Learned estimates of DFT results for possibly hypothetical materials (not first-principles results)

In₀.₃₁₂₅Ga₀.₆₈₇₅As₀.₇₅Sb₀.₂₅/Ga₀.₁₂₅Al₀.₈₇₅Sb interface, (001) orientation, at the in-plane lattice constant of In₀.₃₇₅Al₀.₆₂₅As by ML-HSE06 + spin-orbit coupling (remark: this method failed a lab check) -> barrier height for electrons going from the first layer to the second layer 0.58 eV
Ga₀.₂₅In₀.₇₅As/In₀.₀₆₂₅Al₀.₆₂₅Ga₀.₃₁₂₅Sb interface, (001) orientation, at the in-plane lattice constant of InAs by ML-HSE06 + spin-orbit coupling (remark: this method failed a lab check) -> barrier height for electrons going from the first layer to the second layer 1.35 eV